Machine-learning estimates, not calculations

Calculations on Ga on the P site beside Cd substituting for In in zinc-blende InP in F-43m with surrogate HSE06 yield a binding energy associated with Cd_In(-1) + Ga_P(-1) → Cd_In–Ga_P(-2) of -0.19 eV.

Calculations on the Li_Ge-Sc_Ge pair in quartz-type GeO2 with estimated HSE06 yield a binding energy, neutral complex from neutral partners of 2.46 eV.

With estimated HSE06, we obtain for C on B's site next to Sn on B's site in h-BN (remark: shallow levels aren't counted) a +2/0 charge-state transition energy above the VBM of 2.32 eV.

With ML-predicted HSE06, we obtain for the first-neighbour pair formed by substitutional C on the N site and substitutional Sr on the Si site in orthorhombic Si2N2O (remark: shallow levels aren't counted) a thermodynamic charge transition level (-1/-2) from the valence band of 3.27 eV.

Calculations on a defect pair of Sn substituting for C and vanadium substituting for C in 4H-SiC with estimated hybrid DFT (HSE06) (remark: shallow levels aren't counted) yield a (0/1-) defect level above the top of the valence band of 2.73 eV.

Calculations on the first-neighbour pair formed by B at a site normally held by Zn and an interstitial O atom in InGaZnO4 in P2/m (an ordered alloy) with ML-HSE06 (remark: shallow levels aren't counted) yield a +2/+1 level relative to the VBM of 0.37 eV.

With ML-predicted HSE06, we obtain for the Ta_W-Be_i pair in tungstenite (WS2) in P63/mmc a binding energy (positive if they attract) (Ta_W(-1) + Be_i(+2) → Ta_W–Be_i(+1)) of 1.11 eV.

With estimated HSE06, we obtain for Ga on Ti's site next to Zr on Sr's site in tetragonal SrTiO3 a complex binding energy, Ga_Ti(-1) + Zr_Sr(+1) → Ga_Ti–Zr_Sr(0) of 0.06 eV.

Calculations on substitutional W on the Ga site adjacent to interstitial Li in monoclinic Ga2O3 with ML-predicted HSE06 yield a binding energy (attraction positive) for W_Ga(0) + Li_i(+1) → W_Ga–Li_i(+1) of 0.07 eV.

With surrogate HSE06, we obtain for a complex of Zn replacing a La atom and interstitial F in hexagonal La2O3 a fixed-charge binding energy for Zn_La(-1) + F_i(0) → Zn_La–F_i(-1) of 0.5 eV.

With surrogate HSE06, we obtain for the first-neighbour pair formed by a single As atom replacing O and Y at a site normally held by Sn in rutile SnO2 a binding energy of the complex formed via As_O(+5) + Y_Sn(-1) → As_O–Y_Sn(+4) of 2.87 eV.

Calculations on diffusion of Ti-site vanadium via Ti vacancies in titanium carbide in Fm-3m, no. 225 (rock-salt) with ML-estimated r2SCAN yield a migration barrier of 5.16 eV.